# Surrogate-model predictions for possibly hypothetical materials

Y12Ni6Ir in Im-3, (321) surface / ML-r²SCAN / work function Φ: 3.13 eV
Tl3SbS3 in R3m, N_S, in the growth that favours it most / ML-r2SCAN+rVV10 with HSE06 band edges (remark: further charges may be stable) / energy of defect formation with the Fermi level at the gap centre: 2.99 eV